Rough figures, taken from calculations and perturbed at random

We ran approximate HSE06 hybrid DFT on the carbon-yttrium pair (CAl–YAl) in alpha-alumina (remark: C_Al–Y_Al(-3) can rearrange into a lower defect; C_Al–Y_Al(-3) is lower with its parts further apart; C_Al–Y_Al(-3) has rearranged away from the named sites; the host may rearrange around C_Al(-3)) and found that its pairing energy (($\mathrm{C_{Al}}$-$\mathrm{Y_{Al}}$) (q = -3) from $\mathrm{C_{Al}}$ (q = -3) + $\mathrm{Y_{Al}}$ (q = 0), positive means attraction) is 0.84 eV.